Estimated by a model fitted to DFT

We ran ML-r2SCAN on Si migration by the interstitial mechanism in LiTaO3 (space group R3c) (rhombohedral, charge +4) and found that its kinetic barrier to long-range diffusion is 2.45 eV.
We ran ML-estimated HSE06 on As_int in the -1 charge state in SnO2 (rutile) and found that its migration barrier is 0.78 eV.
We ran ML-estimated r2SCAN on the 0 state of interstitial Nb in SiC (3C) and found that its energy barrier for diffusion (excluding formation) is 1.77 eV.
When bromine migration by the interstitial mechanism in ZnSe (space group F-43m) (zinc-blende, charge -1) is calculated with ML-estimated HSE06, the migration barrier is 0.86 eV.